Surrogate-model predictions

{"formula": "3C-SiC", "sg": "F-43m", "case": "B on the Si sublattice and an extra K atom between lattice sites on neighbouring sites", "xc": "estimated HSE06", "remark": "shallow levels aren't counted", "thermodynamic charge transition level (+1/0) from the valence band [eV]": 0.04}
{"formula": "polar orthorhombic HfO2", "case": "N on O's site next to Si on O's site", "xc": "estimated HSE06", "binding energy of the complex formed via N_O(+1) + Si_O(+6) → N_O–Si_O(+7) [eV]": 0.79}
{"formula": "wurtzite GaN", "case": "interstitial N paired with a Na interstitial", "xc": "surrogate HSE06", "remark": "shallow levels aren't counted", "ε(+2/+1) referenced to the valence band edge [eV]": 1.18}